Estimated by a model fitted to DFT

monoclinic HfO₂, silicon on the oxygen site adjacent to tantalum on the hafnium site by ML-estimated hybrid DFT (HSE06) (remark: shallow levels aren't counted) -> transition level above valence band (+1/0) 3 eV
wurtzite AlN, niobium on the aluminum site adjacent to oxygen on the nitrogen site by ML-predicted hybrid DFT (HSE06) (remark: shallow levels aren't counted) -> transition level above valence band (+3/+2) 2.08 eV
C [Fd-3m], B on C's site next to Ti on C's site by ML-estimated hybrid DFT (HSE06) (remark: shallow levels aren't counted) -> transition level above valence band (+1/0) 0.66 eV
rutile (TiO₂), beryllium on the titanium site adjacent to tin on the titanium site by ML-estimated hybrid DFT (HSE06) (remark: shallow levels aren't counted) -> transition level above valence band (0/-2) 0.7 eV
alpha-Al₂O₃, silicon on the oxygen site adjacent to yttrium on the aluminum site by ML-estimated hybrid DFT (HSE06) (remark: shallow levels aren't counted) -> transition level above valence band (+4/+2) 2.5 eV
4H-SiC [#186], interstitial niobium diffusion, q = 0 by surrogate hybrid DFT (HSE06) -> migration barrier 2.36 eV
cuprite Cu₂O [#224], interstitial rhenium diffusion, q = +2 by ML-estimated hybrid DFT (HSE06) -> migration barrier 1.21 eV
garnet Y₃Al₅O₁₂ [#230], V_{O}-mediated S_{O} diffusion, q = +2 by ML-predicted hybrid DFT (HSE06) -> migration barrier 1.79 eV
beta-Ga₂O₃ [#12], lithium on the gallium site adjacent to iron at an interstitial site by ML-hybrid DFT (HSE06) -> binding energy (positive if they attract) (Fermi level at mid-gap) 2.67 eV
3C-GaP, copper on the gallium site adjacent to a phosphorus self-interstitial by ML-estimated hybrid DFT (HSE06) -> binding energy (positive if they attract) (Cu_Ga(-2) + P_i(0) → Cu_Ga–P_i(-2)) 0.58 eV
monoclinic ordered Hf₀.₅Zr₀.₅O₂ [#7], beryllium on the zirconium site adjacent to silicon on the hafnium site, atomically ordered alloy by ML-estimated hybrid DFT (HSE06) (remark: shallow levels aren't counted) -> transition level above valence band (0/-2) 1.53 eV
tetragonal ZrO₂ [#137], interstitial arsenic diffusion, q = +5 by ML-estimated hybrid DFT (HSE06) -> migration barrier 2.65 eV
bixbyite In2O3 [Ia-3], Ge on In's site next to P on O's site by ML-estimated hybrid DFT (HSE06) (remark: shallow levels aren't counted) -> transition level above valence band (+2/0) 1.89 eV
rutile SnO₂ [#136], aluminum on the tin site adjacent to sulfur on the oxygen site by surrogate hybrid DFT (HSE06) (remark: shallow levels aren't counted) -> transition level above valence band (+3/+1) 1.43 eV
rock-salt MgO [#225], interstitial helium diffusion, q = +2 by estimated hybrid DFT (HSE06) -> migration barrier 1.14 eV
α-quartz SiO₂ [#154], interstitial aluminum diffusion, q = -1 by estimated hybrid DFT (HSE06) -> migration barrier 1.44 eV